Output of a DFT surrogate for materials that may not exist

[ML-DFT (r2SCAN)] a-Zn0.27Ga0.27P0.26Ge0.2O1.725 (remark: a learned potential made the glass): static dielectric constant = 8.2
[ML-DFT (r2SCAN)] WTl on HfO2 (remark: a learned potential made the glass): work of adhesion W_ad for rigid separation = 0.48 J m-2
[ML-DFT (r2SCAN)] molybdenum rhenium boride Mo3Re2B (P4132), (210)-oriented surface: meta-GGA (r2SCAN) adsorption energy for *Cl = -2.30 eV
[ML-DFT (r2SCAN)] La contact on ZnSe (001): interface energy = -4.34 J m-2